According to ML-r2SCAN+rVV10 shifted to the HSE06 gap, Cs2SrI2Cl2 (space group #2) has a real part of the refractive index for E ∥ c at 589 nm of 1.75.
According to ML-r2SCAN shifted to the HSE06 gap, Mg7Tl4ZnI4O24 (space group #8) has a real part of the refractive index for E ∥ c at 589 nm of 2.04.
At the ML-r2SCAN shifted to the HSE06 gap+SOC level, Li3Bi2Cl9 (space group #150) shows a real part of the refractive index for E ∥ c at 589 nm of 2.10.
At the ML-r2SCAN shifted to the HSE06 gap level, Ca(BH4)2 (space group #70) shows a real part of the refractive index for E ∥ c at 589 nm of 1.65.
At the ML-r2SCAN shifted to the HSE06 gap level, Sr(BH4)2 (space group #122) shows a real part of the refractive index for E ∥ c at 589 nm of 1.63.
At the ML-r2SCAN shifted to the HSE06 gap level, Rb2Ag2CrS4 (space group P42/mcm) shows a real part of the refractive index for E ∥ c at 589 nm of 2.51.
According to ML-r2SCAN shifted to the HSE06 gap, Li2ScCuSe3 (space group #2) has a real part of the refractive index for E ∥ c at 589 nm of 2.97.
At the ML-r2SCAN+U shifted to the HSE06 gap level, SrV2O5 (space group #59) shows a real part of the refractive index for E ∥ c at 589 nm of 2.03.
At the ML-r2SCAN+rVV10 shifted to the HSE06 gap level, K2GeP2 (space group #72) shows a real part of the refractive index for E ∥ c at 589 nm of 2.91.
According to ML-r2SCAN shifted to the HSE06 gap, Ce2N2Se (space group #164) has a real part of the refractive index for E ∥ c at 589 nm of 3.95.
At the ML-r2SCAN+rVV10 shifted to the HSE06 gap level, PH3BH3 (space group Cmc21) shows a real part of the refractive index for E ∥ c at 589 nm of 1.65.
According to ML-r2SCAN shifted to the HSE06 gap, Na3Cr3PbS8 (space group R-3m) has a real part of the refractive index for E ∥ c at 589 nm of 2.65.
According to ML-r2SCAN shifted to the HSE06 gap, Cd2OSe (space group I-42d) has a real part of the refractive index for E ∥ c at 589 nm of 2.56.
At the ML-r2SCAN+U shifted to the HSE06 gap level, Nd4Mo4O11 (space group #5) shows a real part of the refractive index for E ∥ c at 589 nm of 2.77.
According to ML-r2SCAN+rVV10 shifted to the HSE06 gap, Sr12Si2As10O13 (space group #9) has a real part of the refractive index for E ∥ c at 589 nm of 2.58.
According to ML-r2SCAN shifted to the HSE06 gap, Sr3Ga3VSn2O14 (space group C2) has a real part of the refractive index for E ∥ c at 589 nm of 1.93.